# Neural-network predictions for materials that may not exist

When orthorhombic N5 P3 in Imm2, No. 44 is calculated with ML-r²SCAN, the maximum longitudinal piezoelectric coefficient d_33* is 3.5 pC/N.

When hexagonal F21 Na3 Rb6 Sc4 in P63, No. 173 is calculated with ML-r²SCAN, the DOS effective mass m_d* of the conduction band is 15.6 m_e.

When AcAgTiO4 in P4/nmm is calculated with ML-HSE, the electronic polarizability is 13.0 Å³ per formula unit.

We ran ML-r²SCAN on tetragonal Bi1 Li1 S2 in I41/amd, No. 141 and found that its optical birefringence is 1.112.

We ran ML-r²SCAN on cubic Au1 Rh2 Se4 in Fd-3m, No. 227 and found that its Im(ε) at 633 nm is 15.9.

When Dy3Y5Zr2O19 in P2/c is calculated with ML-HSE (remark: 4f levels left out), the predicted smallest same-k valence-to-conduction gap with SOC is 5.13 eV.

We ran ML-r²SCAN on Hf25Mo5N29 in P4/m and found that its volume is 11.5 Å3/atom.

We ran ML-r²SCAN on orthorhombic B2 Ca1 Ni2 in Fddd, No. 70 and found that its −ε_1/ε_2 at 633 nm is 0.13.

We ran ML-r²SCAN on orthorhombic In1 La6 Ni6 in Immm, No. 71 and found that its density is 7.39 g cm⁻³.

When C2/m Ni3Sn4(001) on P42/mnm GeO2(100) is calculated with ML-r2SCAN+rVV10, the interface dipole potential step ΔV is -1.52 eV.

We ran ML-r²SCAN on hexagonal Al3 Au1 Cu2 Hf3 in P-62m, No. 189 and found that its Re(ε) at 633 nm is 3.2.

We ran ML-r2SCAN+rVV10 on monoclinic As1 Cs9 Te3 in P2/m, No. 10 and found that its density is 4.03 g cm⁻³.